Estimates from a network trained on simulations

ML-DFT (r2SCAN) run on MnAl3Sn2Pd16 (P-6m2) finished: formation energy = -0.55 eV per atom
ML-DFT (r2SCAN) run on Ir2Si on ZnO(0001) finished: interface energy = 0.50 J/m²
ML-DFT (r2SCAN) run on La₂C₂O₇ (#14), at 300 K finished: isotopically pure lattice thermal conductivity = 1.38 W/(m K)
ML-DFT (r2SCAN) run on Pd₂Ge₃ (#62) finished: bulk modulus = 120 GPa
ML-DFT (r2SCAN) run on Gd₅Si₃ on ZnTe(001) finished: interface energy = -0.70 J/m²
ML-hybrid DFT (HSE06) run on Tl₂LaCeO₂Se₂ (#2) finished: estimated band gap = 1.98 eV
ML-DD-r2SCANH with spin-orbit coupling run on RuSbAs (#19) finished: estimated band gap = 0.65 eV
ML-DD-RSH-CAM run on Sr4SbAsO (I4mm), O vacancy (remark: further charges may be stable) finished: transition level above valence band (+1/0) = 1.62 eV
ML-hybrid DFT (HSE06) run on MgFeInCr₃O₈ (#1) finished: estimated band gap = 2.74 eV
ML-DFT (r2SCAN) run on Ba3Gd6FeHO13 (Pnma) (remark: without LO-TO splitting) finished: highest zone-center phonon = 1023 cm⁻¹
ML-DFT (r2SCAN) run on amorphous SiO2/HfO2 with an oxide layer of Nd, at 3.6×10¹⁴ cations/cm² (remark: a learned potential made the glass; this method failed a lab check; the HfO2 is largely crystalline) finished: threshold shift = -0.574 V
ML-DFT (r2SCAN) run on gold, isolated Pd solute atom finished: heat of solution from its element = -0.25 eV
ML-r2SCAN+rVV10 with HSE06 band edges run on Fm-3m HfO2(110) on P42/mnm GeO2(110) finished: valence offset (film less substrate) = 0.56 eV
ML-DFT (r2SCAN) run on gadolinium borate (#194) (remark: without LO-TO splitting) finished: highest zone-center phonon = 1354 cm⁻¹
ML-hybrid DFT (HSE06) run on RbNa₃Zr₂S₆ (#12) finished: estimated band gap = 2.80 eV
ML-r2SCAN+U run on EuInO₃ (#62) finished: estimated band gap = 0.79 eV